Surrogate-model predictions

tetragonal MoO$_2$(100) grown on trigonal SiO$_2$(01-11)
functional: ML-r2SCAN+rVV10
remark: this method failed a lab check: work of separation
W$_{sep}$: 1.38 J m-2

Pm-3m SrMg(100) on Pmn21 WTe2(001)
functional: ML-r2SCAN+rVV10
W$_{sep}$: 1.17 J m-2

ZrS(001) grown on GaP(100)
functional: ML-r2SCAN+rVV10
remark: this method failed a lab check: work of separation
W$_{sep}$: 0.43 J m-2

F-43m InP(110) on F-43m InAs(100)
functional: ML-r2SCAN+rVV10
W$_{sep}$: 1.04 J m-2

CuTe(001) grown on MoSi$_2$(001)
functional: ML-r2SCAN+rVV10
W$_{sep}$: 0.73 J m-2

Ba$_3$TiS$_5$(001) grown on BaZrO$_3$(100)
functional: ML-r2SCAN+rVV10
W$_{sep}$: 0.95 J m-2

Zr(0001) grown on KSmS$_2$(10-14)
functional: ML-r2SCAN+rVV10
remark: this method failed a lab check: work of separation
W$_{sep}$: 1.52 J m-2

I41/amd YSi2(001) on P63/mmc Ho(10-10)
functional: ML-r2SCAN+rVV10
W$_{sep}$: 2.96 J m-2

Mo$_2$C(010) grown on Nb$_4$O$_5$(100)
functional: ML-r2SCAN+rVV10
W$_{sep}$: 4.33 J m-2

Pb(111) grown on CsPbF$_3$(100)
functional: ML-r2SCAN+rVV10
remark: this method failed a lab check: work of separation
W$_{sep}$: 0.35 J m-2

MgSiAs$_2$(101) grown on CaO(100)
functional: ML-r2SCAN+rVV10
W$_{sep}$: 0.83 J m-2

P4/mmm BaNb4O6(001) on P63/mmc PtSn(10-10)
functional: ML-r2SCAN+rVV10
W$_{sep}$: 1.14 J m-2